Estimated by a model fitted to DFT

[ML-predicted r2SCAN+rVV10] CdS(0001)A (P6₃mc)/TlInSe₂(100) (I4/mcm): work of separation = 0.56 J/m2
[ML-predicted r2SCAN+rVV10] LiGa(100) (Fd3̄m)/NaCl(100) (Fm3̄m) (remark: this method failed a lab check: work of separation): work of separation = 0.3 J/m2
[ML-predicted r2SCAN+rVV10] Pm-3m TmAu(110) on P-4m2 InGaAs2(112) [zincblende (110)] (remark: this method failed a lab check: work of separation): work of separation = 1.81 J/m2
[ML-predicted r2SCAN+rVV10] Rh(100) (Fm3̄m)/Na₂Te(111) (Fm3̄m) (remark: this method failed a lab check: work of separation): work of separation = 1.1 J/m2
[ML-predicted r2SCAN+rVV10] MgAu(111) (Pm3̄m)/La₂O₃(011̄1) (P3̄m1) (remark: this method failed a lab check: work of separation): work of separation = 1.12 J/m2
[ML-predicted r2SCAN+rVV10] Ce(001) deposited on Al-terminated V₂AlC(0001) (remark: this method has passed no lab check, and failed one on pairs that react): work of separation = 2.6 J/m2
[ML-predicted r2SCAN+rVV10] P21/m ZrS3(001) on Pa-3 PtAs2(110): work of separation = 0.44 J/m2
[ML-predicted r2SCAN+rVV10] Ag(111) (Fm3̄m)/ZrO₂(110) (Pca2₁) (remark: this method failed a lab check: work of separation): work of separation = 0.95 J/m2
[ML-predicted r2SCAN+rVV10] NdPt₂(100) (Fd3̄m)/TiGa₃(101) (I4/mmm): work of separation = 3.19 J/m2
[ML-predicted r2SCAN+rVV10] ScGe(010) (Cmcm)/SrN₂O₆(100) (Pa3̄) (remark: this method failed a lab check: work of separation): work of separation = 2.76 J/m2
[ML-predicted r2SCAN+rVV10] RbSmS₂(0001) (R3̄m)/BaAgSb(0001) (P6₃/mmc): work of separation = 0.87 J/m2
[ML-predicted r2SCAN+rVV10] YB₂(112̄0) (P6/mmm)/InSb(110) (F4̄3m) (remark: this method failed a lab check: work of separation): work of separation = 1.52 J/m2
[ML-predicted r2SCAN+rVV10] Mo₂C(010) (Pbcn)/Ta₂GaC(0001) (P6₃/mmc): work of separation = 5.25 J/m2
[ML-predicted r2SCAN+rVV10] Pm-3n Nb3Sn(100) on R-3m Bi2GeTe4(0001) (remark: this method failed a lab check: work of separation): work of separation = 2.06 J/m2
[ML-predicted r2SCAN+rVV10] Fm-3m Co2FeAl(100) on I41/a SrMoO4(001) (remark: this method failed a lab check: work of separation): work of separation = 1.25 J/m2
[ML-predicted r2SCAN+rVV10] NbIr₃(110) (Pm3̄m)/Au(111) (Fm3̄m): work of separation = 3.35 J/m2
[ML-predicted r2SCAN+rVV10] TiGe₂(111) (Fddd)/Mo₂N(101) (I4₁/amd): work of separation = 3.96 J/m2
[ML-predicted r2SCAN+rVV10] Fe(110) (Im3̄m)/CdSe(100) (F4̄3m) (remark: this method failed a lab check: work of separation): work of separation = 1.91 J/m2
[ML-predicted r2SCAN+rVV10] KTbS₂(101̄4) (R3̄m)/BaMg₂As₂(0001) (P3̄m1): work of separation = 0.83 J/m2
[ML-predicted r2SCAN+rVV10] Cmcm CaTi2O4(010) on I4/mcm W5Si3(100): work of separation = 2.04 J/m2
[ML-predicted r2SCAN+rVV10] P4/mmm CuAu(001) on Immm K2PtS2(001) (remark: this method failed a lab check: work of separation): work of separation = 0.46 J/m2
[ML-predicted r2SCAN+rVV10] Pd₁₃Te₃(100) (Fd3̄m)/DyNiSb(100) (F4̄3m) (remark: this method failed a lab check: work of separation): work of separation = 2.85 J/m2
[ML-predicted r2SCAN+rVV10] NaBr(100) (Fm3̄m)/Gd₃BiO₃(100) (C2/m): work of separation = 0.36 J/m2
[ML-predicted r2SCAN+rVV10] Fm-3m HfC(100) on P-3m1 HfSe2(0001) (remark: this method failed a lab check: work of separation): work of separation = 0.66 J/m2
[ML-predicted r2SCAN+rVV10] GaBO₃(101̄4) (R3̄c)/KBr(100) (Fm3̄m): work of separation = 0.42 J/m2
[ML-predicted r2SCAN+rVV10] Co(0001) on CoSi2(111) (fluorite structure) (remark: this method has passed no lab check, and failed one on pairs that react): work of separation = 3.85 J/m2
[ML-predicted r2SCAN+rVV10] NaMgF₃(010) (Pnma)/InPO₄(011) (Cmcm): work of separation = 1.09 J/m2
[ML-predicted r2SCAN+rVV10] NbSi₂(0001) (P6₂22)/VRh₃(111) (Pm3̄m): work of separation = 5.04 J/m2
[ML-predicted r2SCAN+rVV10] ZrRu(110) (Pm3̄m)/InGaO₃(101̄2) (P6₃/mmc) (remark: this method failed a lab check: work of separation): work of separation = 3.34 J/m2
[ML-predicted r2SCAN+rVV10] LaS(100) (Fm3̄m)/ScAl₃(111) (Pm3̄m): work of separation = 1.34 J/m2
[ML-predicted r2SCAN+rVV10] Ce(001) on AlF3(10−10) (rhombohedral trifluoride structure) (remark: this method failed a lab check: a work of adhesion's change between two substrates): work of separation = 1.47 J/m2
[ML-predicted r2SCAN+rVV10] Nb₅Te₄(110) (I4/m)/InAs(110) (F4̄3m) (remark: this method failed a lab check: work of separation): work of separation = 0.49 J/m2